Within ML-r2SCAN+rVV10 with HSE06 band edges, Pb(111) on ZnF2(110) (rutile structure) is found to have an electron barrier of 0.63 eV.
The (331) surface of Ba (space group Fm-3m) was studied in ML-DFT (r2SCAN), where its work function equals 2.34 eV.
As11Si15 (space group P2/m) was studied in ML-hybrid DFT (HSE06), where its estimated band gap equals 1.42 eV.
BMo4Te8 (space group F-43m) was studied in ML-hybrid DFT (HSE06), where its electronic permittivity equals 14.0.